Surrogate-model predictions for possibly hypothetical materials (not first-principles results)

CsNa2TlSiO4 [Ima2], (011) surface, from the bulk band edges by ML-hybrid DFT (HSE06) => ionization energy 4.16 eV
AgCdBeBS4 [I-4], (103) surface, from the bulk band edges by ML-r2SCAN+rVV10 => ionization energy 6.08 eV
C13H16O3Si [Cc], (010) surface, from the bulk band edges by ML-DFT (r2SCAN) => ionization energy 5.62 eV
Cs5RbF6 [C2/m], (023) surface, from the bulk band edges by ML-hybrid DFT (HSE06) => ionization energy 6.62 eV